Estimates, from a fitted model

Columns: ML-estimated thermal conductivity [W/(m K)]; ML-estimated Debye temperature θ_D [K]
Ga2SiNi = 41.1 375
CoTe0.77Se1.23 = 8.3 303
zinc metagermanate (R-3c) = 7.5 552
Zr4GaS8 = 1.41 308
Tm0.7Y0.3RuSb = 8.4 273
BaGa2SnO6 = 3.22 396
CsMgAs (P4/nmm) = 2.30 215
Rb3GeCl3O11 = 1.04 246
Cs0.01Rb0.99Cl = 2.56 167
W0.96Mo0.04S2 = 101 257
Sr2Y4Al2Mo2O15 = 2.55 529
Tl3SbSe3 = 0.318 107
Be0.08La3.92Pb3 = 0.76 159
Sr3Tl4Si2S9 = 0.55 193
CdCr2Te4 = 2.19 189
Sc1.61Yb0.39Si2O7 = 5.4 629
Er2Mn3Te6 (P-31c) = 1.13 182
K7NbSb4 = 0.83 159
Zn2O = 8.3 291
Zn0.84Fe0.004Cd0.036Mg0.12S = 4.62 333
Cd3Fe3TeO9 = 2.55 375
Al0.88Ga0.12N = 25.3 881
NdCo4I12 = 0.62 123
HoNaO3 = 2.20 370